Output of a DFT surrogate for materials that may not exist:

We ran ML-r2SCAN on an amorphous SiO2–HfO2 dielectric stack incorporating a layer of Na–Al–O with cation fractions of 75% Na and 25% Al (remark: a learned potential made the glass; this method failed a lab check; the HfO2 is largely crystalline) and found that its threshold-voltage change (ΔVTH) is -1.206 V.
We ran ML-r2SCAN on an amorphous SiO2–HfO2 dielectric stack incorporating a layer of Eu–Mo–O with cation fractions of 75% Eu and 25% Mo (remark: a learned potential made the glass; this method failed a lab check; the HfO2 is largely crystalline) and found that its threshold-voltage change (ΔVTH) is -0.334 V.
When amorphous SiO2/HfO2 with an oxide layer of 75% Ca and 25% Th is calculated with ML-r2SCAN (remark: a learned potential made the glass; this method failed a lab check; the HfO2 is largely crystalline), the threshold-voltage change (ΔVTH) is -0.771 V.
When an amorphous SiO2/HfO2 gate stack with 3.6×10¹⁴ cations/cm² in its 50% Mo–50% La oxide dipole layer is calculated with ML-r2SCAN (remark: a learned potential made the glass; this method failed a lab check; the HfO2 is largely crystalline), the threshold-voltage change (ΔVTH) is -0.439 V.